# Surrogate-model predictions for materials that may not exist (not first-principles results)

crystal  symmetry  case  functional  remark  ε(−1/0) − Ev [eV]
arsenic trisulfide  P21/c  point defect F_S  ML-r2SCAN+rVV10 with HSE06 band edges  further charges may be stable  1.95
Rb2YSbSe2S2  R-3m  Sn on Sb's site  ML-DFT-HSE06  further charges may be stable  0.42
MgHgSn2As4  I-4  C on As's site  ML-DD-RSH-CAM  further charges may be stable  0.00
BaAg2GeSe4  I222  point defect H_i  ML-r2SCAN+rVV10 with HSE06 band edges  further charges may be stable  0.06
scandium oxide  C2/m  point defect N_O  ML-DFT-HSE06  further charges may be stable  1.75
Ca3Te2O9  P63/mmc  point defect As_Te  ML-DFT-HSE06  further charges may be stable  1.12
bismuth orthoborate  P21/c  point defect V_O  ML-DD-RSH-CAM  further charges may be stable  4.66
NaMg4P3  R-3m  O on P's site  ML-r2SCAN with HSE06 band edges  further charges may be stable  2.00
rubidium thorium molybdenum oxide (Rb4ThMo4O16)  C2/c  point defect W_Th  ML-r2SCAN with HSE06 band edges  further charges may be stable  4.37
calcium magnesium arsenide (CaMg2As2)  P-3m1  point defect V_Mg  ML-r2SCAN with HSE06 band edges  further charges may be stable  0.06
calcium magnesium oxide (Ca3MgO4)  Cmmm  point defect Li_Mg  ML-DD-RSH-CAM  further charges may be stable  1.69
SrHg2O2Cl2  P21/c  Li on Hg's site  ML-r2SCAN with HSE06 band edges  further charges may be stable  1.27
silver zinc indium telluride (AgZnInTe3)  Cm  point defect Mg_In  ML-r2SCAN+rVV10 with HSE06 band edges  further charges may be stable  0.03
Ba3In2Te6  C2/c  In vacancy  ML-DFT-HSE06  further charges may be stable  0.72
KOLi·3H2O  P21/c  point defect V_K  ML-r2SCAN+rVV10 with HSE06 band edges  further charges may be stable  2.12
Mg3Te2S  Cc  S vacancy  ML-r2SCAN+rVV10 with HSE06 band edges  further charges may be stable  3.05